Neural-network predictions for real and hypothetical materials (not first-principles results):

Within ML-r2SCAN+rVV10, BaIr2BiAs in P21/m, #11 is found to have a resistivity scaling figure of merit ρλ for the best axis of 15.0 ×10⁻¹⁶ Ω m².

In6Ga5Ti in P-3m1, #164 was studied in ML-r²SCAN, where its ε_2 at 0.5 eV excluding the intraband (Drude) term equals 152.

Within ML-r²SCAN, BaTbGaO4 in P212121, #19 (remark: 4f levels left out) is found to have a predicted smallest direct gap of 4.57 eV.

SrLaNiRuO6 in Pc, #7 was studied in ML-r2SCAN+U, where its bulk modulus under hydrostatic loading equals 168 GPa.

Within ML-r2SCAN+rVV10, P-3m1 MgO2H2(0001) on Pnma Ca3AsN(110) is found to have a shortest film–substrate distance of 1.85 Å.

Ba8Sr3Ca9Sc36 in P1, #1 was studied in ML-r²SCAN, where its maximum plasma frequency equals 1.08 eV.

BaGa2SnP4 in P1 was studied in ML-r²SCAN, where its mass density equals 4.33 g/cm^3.

Within ML-r²SCAN, FeRu2RhGe5 in Cmcm, #63 is found to have a magnitude of the spin polarization at the Fermi level of 0.3 %.